# Learned estimates of DFT results for materials that may not exist (not calculations)

SrCrP2O7 [P21/c] (calculated at 300 K) was studied in ML-r2SCAN+U, where its ω at 90% κph accumulation equals 153 cm-1.

Rb2GdYTe4 [I-42m] (calculated at 300 K) was studied in ML-r2SCAN+rVV10, where its ω at 90% κph accumulation equals 86 cm-1.

Ca5SnS6 [C2/m] (at 300 K) was studied in ML-r2SCAN+rVV10, where its ω at 90% κph accumulation equals 180 cm-1.

Within ML-r2SCAN+U, Ca4CoNpO8 [Cmmm] (calculated at 300 K) is found to have an ω at 90% κph accumulation of 330 cm-1.

Cs2SrFe(CN)6 [Fm-3m] (calculated at 300 K) was studied in ML-r2SCAN meta-GGA, where its ω at 90% κph accumulation equals 151 cm-1.

Within ML-r2SCAN meta-GGA, Ca4SrS5 [I4] (calculated at 300 K) is found to have an ω at 90% κph accumulation of 175 cm-1.

BeMgSn2P4 [I-4] (calculated at 300 K) was studied in ML-r2SCAN meta-GGA, where its ω at 90% κph accumulation equals 106 cm-1.

PdSiO4 [Cmmm] (calculated at 300 K) was studied in ML-r2SCAN meta-GGA, where its ω at 90% κph accumulation equals 314 cm-1.

Within ML-r2SCAN meta-GGA, YNbO4 [C2/c] (calculated at 300 K) is found to have an ω at 90% κph accumulation of 312 cm-1.

InSiSbMg [I212121] (calculated at 300 K) was studied in ML-r2SCAN+rVV10, where its ω at 90% κph accumulation equals 71.1 cm-1.

Within ML-r2SCAN meta-GGA, Rb2PaSi3O9 [C2/m] (calculated at 300 K) is found to have an ω at 90% κph accumulation of 397 cm-1.

YNiAs [F-43m] (calculated at 300 K) was studied in ML-r2SCAN meta-GGA, where its ω at 90% κph accumulation equals 165 cm-1.

AgMg2GaS4 [Pmmn] (calculated at 300 K) was studied in ML-r2SCAN meta-GGA, where its ω at 90% κph accumulation equals 167 cm-1.

Mg3YbRhO6 [R-3c] (at 300 K) was studied in ML-r2SCAN meta-GGA, where its ω at 90% κph accumulation equals 208 cm-1.

Sn3GeTe4 [R3m] (calculated at 300 K) was studied in ML-r2SCAN+rVV10, where its ω at 90% κph accumulation equals 93 cm-1.

Sr3LaP3 [P213] (calculated at 300 K) was studied in ML-r2SCAN meta-GGA, where its ω at 90% κph accumulation equals 114 cm-1.

Sr3Ga2P4 [C2/c] (calculated at 300 K) was studied in ML-r2SCAN meta-GGA, where its ω at 90% κph accumulation equals 114 cm-1.

Within ML-r2SCAN+U, NaCrSn2O6 [C2/c] (calculated at 300 K) is found to have an ω at 90% κph accumulation of 191 cm-1.

Within ML-r2SCAN+rVV10, PoTeS2 [P-421m] (calculated at 300 K) is found to have an ω at 90% κph accumulation of 94 cm-1.

Mg5Ge9B50C [R3m] (calculated at 300 K) was studied in ML-r2SCAN meta-GGA, where its ω at 90% κph accumulation equals 377 cm-1.

Within ML-r2SCAN meta-GGA, AlSb7O19 [C2] (calculated at 300 K) is found to have an ω at 90% κph accumulation of 149 cm-1.

NaFe(TeO4)2 [C2/m] (calculated at 300 K) was studied in ML-r2SCAN+U, where its ω at 90% κph accumulation equals 212 cm-1.

NbAg4AuSe3S2 [R3m] (calculated at 300 K) was studied in ML-r2SCAN+rVV10, where its ω at 90% κph accumulation equals 55.7 cm-1.

ZnInOP [Pmc21] (calculated at 300 K) was studied in ML-r2SCAN meta-GGA, where its ω at 90% κph accumulation equals 122 cm-1.